| Compound | Symmetry | Theory | max. thickness-mode k² [%] |
|---|---|---|---|
| Mo₂YCaS₈ | I-4, no. 82 | ML-r2SCAN+U and HSE06 | 0.34 |
| V₂Ca₄O₉ | P2₁, no. 4 | ML-DFT-r2SCAN | 1.03 |
| ZnCaSrSb₂ | Cmc2₁, no. 36 | ML-r2SCAN+rVV10 and r2SCAN | 6.11 |
| SbO₅As | P2₁2₁2₁, no. 19 | ML-DFT-r2SCAN | 0.01 |
| Tm₄Ra₃O₉ | R32, no. 155 | ML-DFT-r2SCAN | 0.00 |
| InAgMgF₆ | Pm, no. 6 | ML-DFT-r2SCAN | 0.31 |
| NbO₅As | P2₁2₁2₁, no. 19 | ML-DFT-r2SCAN | 0.17 |
| K2GeF6 | P63mc | ML-DFT-r2SCAN | 0.29 |
| GdInO₃ (gadolinium indate) | R3c, no. 161 | ML-DFT-r2SCAN | 1.86 |
| Ca2(SeO3)(SeO4) | Cm | ML-DFT-r2SCAN | 3.25 |
| ScYBa₂S₅ | Cmc2₁, no. 36 | ML-r2SCAN+rVV10 and r2SCAN | 1.32 |
| FeBe₁₅S₁₆ | I-43m, no. 217 | ML-DFT-r2SCAN | 0.27 |
| SnIn₂MgN₄ | I-42m, no. 121 | ML-DFT-r2SCAN | 1.72 |
| BeAlHg2O4 | P1 | ML-DFT-r2SCAN | 1.54 |
| FeAlBa₆As₂O₁₄ | I4mm, no. 107 | ML-r2SCAN+U and HSE06 | 5.79 |
| ZnCdS₂ | Pna2₁, no. 33 | ML-DFT-r2SCAN | 1.42 |